# Properties predicted by machine learning for known or invented materials

[ML-r2SCAN+rVV10 and r2SCAN] Al2CaP3Sb (R3): max. shear d coefficient = 7.7 pC/N
[ML-r2SCAN+rVV10 shifted to the HSE06 gap] Sr4SbPBr2 (P1): predicted onset energy in excess of the band gap Eg = 0.119 eV
[ML-DFT (r2SCAN)] Ca2Ga3InPt2 (Cm): ε′(633 nm) = -3.9
[ML-r2SCAN+rVV10 shifted to the HSE06 gap] Cl3CsZn (C2/m): direct absorption edge (α = 1 μm⁻¹) = 6.05 eV
[ML-DFT (r2SCAN)] IrNi2Zr7 (C2/m): max. plasma freq. = 2.90 eV
[ML-DFT (r2SCAN)] Cr6SbAs (Pmc21): elastic tensor component C12 = 32 GPa
[ML-DFT (r2SCAN)] C2GaV5 (Immm): cohesive energy per atom with spin-orbit coupling (SOC) = 5.64 eV per atom
[ML-DD-r2SCANH] FGdTe (P4/nmm): DD-r2SCANH minimum direct gap minus fundamental gap = 0.007 eV